compound & theory & interface energy [J/m^2] \\
\hline
film of W$_{2}$B on AlGaSb$_{2}$(001) & ML-DFT-r2SCAN & 1.82 \\
film of Pt$_{2}$Sn$_{3}$ on AlGaSb$_{2}$(110) & ML-DFT-r2SCAN & 0.40 \\
film of VSn$_{2}$ on CdSe(10$\bar{1}$0) & ML-DFT-r2SCAN & 0.52 \\
BeCu on AlGaN2(10-10) & ML-DFT-r2SCAN & 0.65 \\
film of Pd$_{3}$B on GaSb(110) & ML-DFT-r2SCAN & -0.05 \\
film of IrSn$_{2}$ on 3C-SiC(110) & ML-DFT-r2SCAN & 2.11 \\
film of PtGe on GaN(000$\bar{1}$) & ML-DFT-r2SCAN & 1.38 \\
CuAl2 on Si(110) & ML-DFT-r2SCAN & 1.03 \\